Estimated by a model fitted to DFT

crystal, method, remark, work of separation [J/m²]
Pt (001) in contact with BeAl2O4 (100) (olivine type), surrogate r2SCAN+rVV10, this method failed a lab check: a work of adhesion's change between two substrates, 1.85
Imm2 Cu2GeTe3(010) on R-3 Ba2BiSbO6(11-20), surrogate r2SCAN+rVV10, this method failed a lab check: work of separation, 0.54
tetragonal TiAlN2 (110) [rock salt (100)]/tetragonal Ba2Nb5O9 (001), surrogate r2SCAN+rVV10, -, 2.91
fcc Ac (111)/monoclinic Ta6S (10-1), surrogate r2SCAN+rVV10, -, 2.46
tetragonal InBi (001)/hexagonal C (0001), surrogate r2SCAN+rVV10, -, 0.3
Fm-3m LaP(100) on P-43n Ag3PO4(100), surrogate r2SCAN+rVV10, -, 1.85
orthorhombic Pd3Te2 (010)/hexagonal Nb2AlC (0001), surrogate r2SCAN+rVV10, -, 3.62
tetragonal MoO2 (100)/hexagonal PtSb (10-10), surrogate r2SCAN+rVV10, -, 0.44
monoclinic NbSb2 (20-1)/orthorhombic SrSn (010), surrogate r2SCAN+rVV10, -, 1.04
CsCl-type LiTl (111)/cubic CsF (110), surrogate r2SCAN+rVV10, this method failed a lab check: work of separation, 0.85
Cmmm BiTi8O7(010) on Fm-3m MgSe(100), surrogate r2SCAN+rVV10, this method failed a lab check: work of separation, 0.77
cubic In2O3 (110)/rhombohedral ZnTiO3 (10-14), surrogate r2SCAN+rVV10, -, 1.6
La (111) in contact with NaTaO3 (001) (orthorhombic perovskite type), surrogate r2SCAN+rVV10, this method failed a lab check: a work of adhesion's change between two substrates, 1.52
Pm-3n V3Si(100) on Imma BaAg2(011), surrogate r2SCAN+rVV10, -, 1.89
α-Zn2SiO4 (21-31)/zinc-blende AlSb (111)B, surrogate r2SCAN+rVV10, -, 1.47
hexagonal AuSn (10-10)/rhombohedral Bi3Se4 (0001), surrogate r2SCAN+rVV10, -, 0.47
cubic Ti2C (100)/β-SiB3 (100), surrogate r2SCAN+rVV10, this method failed a lab check: work of separation, 4.07
P-1 HfZrO4(001) [baddeleyite (001)] on Cmc21 Ca3Ti2O7(110), surrogate r2SCAN+rVV10, -, 2.24
hexagonal Ru (10-11)/orthorhombic NbB (010), surrogate r2SCAN+rVV10, -, 5.45
δ-Ni2Si (100)/MAX-phase Ti2AlN (0001), surrogate r2SCAN+rVV10, -, 4.91
cubic NiMnSb (100)/ε-Cu15Si4 (100), surrogate r2SCAN+rVV10, -, 2.88
Fm-3m VN(100) on F-43m NbFeSb(110), surrogate r2SCAN+rVV10, this method failed a lab check: work of separation, 2.12
cubic NbC (100)/hexagonal LaGa2 (0001), surrogate r2SCAN+rVV10, -, 1.99
trigonal Ag2F (10-10)/orthorhombic PbO (100), surrogate r2SCAN+rVV10, this method failed a lab check: work of separation, 0.7